Estimated by a model fitted to DFT

polar orthorhombic HfO2, Al substituting for Hf next to Sn in place of one Hf atom
functional: surrogate HSE06
remark: shallow levels aren't counted
-1/-3 ionization level above the VBM: 4.68 eV

wurtzite AlN, Li_Al substitution beside Fe replacing an Al atom
functional: ML-predicted HSE06
remark: shallow levels aren't counted
transition level above valence band (-1/-2): 1.94 eV

4H-SiC, Pt at a site normally held by C and the Mn-on-Si substitution side by side
functional: ML-HSE06
binding energy of the pair in charge state +1: 1.84 eV

α-Al2O3, nearest-neighbour configuration of a single Cu interstitial and Ga substituting for O
functional: ML-predicted HSE06
association energy for Ga_O(+5) + Cu_i(+2) → Ga_O–Cu_i(+7): -2.44 eV

α-quartz SiO2 (space group P3221), nearest-neighbor pair of a Cu atom at an interstitial site and Ge substituting for Si
functional: estimated HSE06
pair binding energy at total charge -1: 1.75 eV